Estimates, from a fitted model

For each compound: ML-estimated lattice constant c [nm]; ML-estimated total thermal conductivity [W/(m K)]; ML-estimated ΔH_f [eV/atom]
xenotime-type ErAsO4, 0.645, 9.3, -2.72
Y0.6La0.4Mn6Sn6 (P6/mmm, no. 191), 0.939, 6.4, -0.23
Mg0.2Cd0.8 (R-3m, no. 166), 0.724, 67, -0.03
Cu0.11Re0.89 (P6_3/mmc, no. 194), 0.587, 45.8, -0.06
Hf4Si4Sm (P4_12_12, no. 92), 0.699, 13.6, -0.84
PdGaMn (P6_3/mmc, no. 194), 0.529, 18.4, -0.50
R-3m CsErO2, 1.945, 2.12, -3.01
La2Sr2GeO7 (P-42_1m, no. 113), 0.649, 1.64, -3.22
I41/amd NdFeO4, 0.789, 4.00, -2.36
CrK5I2O8F2 (P3, no. 143), 0.856, 0.83, -1.69
Nd2Pd2.35Mg0.65 (P4/mbm, no. 127), 0.512, 11.8, -0.80
P-421m Zn2Sm2GeO7, 0.533, 2.50, -2.74
LiBr0.5I0.5 (P6_3mc, no. 186), 0.910, 1.43, -1.58
K3As2Pt3 (R-3m, no. 166), 1.313, 5.2, -0.52
WNaF5 (I4_1/a, no. 88), 0.909, 1.94, -2.74
I4/mmm YAl3CoGe, 0.935, 13.6, -0.60
Li2Si4Ti3 (P4_12_12, no. 92), 0.666, 9.4, -0.58
CaBaSbS3F (P4/nmm, no. 129), 1.267, 0.88, -2.04
Ni2Zn (I4/mmm, no. 139), 0.802, 54, -0.18
Pt5MnGe (P4/mmm, no. 123), 0.688, 13.1, -0.40
R-3m RbBrCl2, 1.232, 0.56, -1.22
Nb4Ca3Ba2O15 (P-3m1, no. 164), 1.393, 1.32, -3.20
BaGe0.24Mn0.76O3 (R-3m, no. 166), 2.511, 1.74, -2.57
TlAlTe2 (R-3m, no. 166), 0.810, 0.59, -0.52
I4/mmm SrPd0.54B3.46, 0.880, 27.7, -0.44
P-62m ScCu0.9Ni0.1Ge, 0.4303, 4.51, -0.70
P6/mmm AlMn6Ge6, 0.738, 4.62, -0.18
P4/nmm HfGeS0.92Se0.08, 0.927, 18.5, -1.21
RuGa0.95Ni0.05O3 (R3c, no. 161), 1.266, 6.6, -1.58
Rh5MnSn2B2 (P4/mbm, no. 127), 0.4467, 13.7, -0.50